Output of a DFT surrogate for possibly hypothetical materials (not simulated directly):

tetragonal ordered AgAl₀.₅Ga₀.₅S₂ [I4̄2m], Mn_Al center; ML-r²SCAN with HSE06 band edges (remark: further charges may be stable); (0/-) thermodynamic transition level above the valence band edge 0.87 eV
a-In₂O₃-ZnO-WO₃ (32.1 mol% ZnO and 21.9 mol% WO₃, balance In₂O₃); ML-r²SCAN+rVV10 (remark: a learned potential made the glass); density (d) 6.80 g cm⁻³
La2O3 [C2/m], Zr on La's site; ML-r²SCAN with HSE06 band edges (remark: further charges may be stable); (+/0) thermodynamic transition level above the valence band edge 4.62 eV
Sr6Ca9Zn5Ga4Ag6 [Cm]; ML-r2SCAN; predicted E_gap 0.00 eV
tetragonal In [I4/mmm], isolated Co solute atom; ML-r2SCAN; solution enthalpy referenced to the pure solute element 1.48 eV
monoclinic ordered LiTa₀.₅Nb₀.₅O₃ [C2/c]; ML-r2SCAN; static εr 26.3
InVSe4 [P21], interstitial Se, in the growth that favours it most; ML-r²SCAN with HSE06 band edges (remark: further charges may be stable); formation energy with the Fermi level at midgap 0.72 eV
orthorhombic NaBNH₅ [Pbca]; ML-r²SCAN+rVV10; rigidity modulus 9.1 GPa